Surrogate-model predictions for possibly hypothetical materials (not first-principles results).

ML-r2SCAN with HSE06's shift run on glassy Ge–As–Se (5 at.% Ge, 9 at.% As and 86 at.% Se) (remark: a learned potential made the glass; this method failed a lab check) finished: predicted Tauc gap = 1.54 eV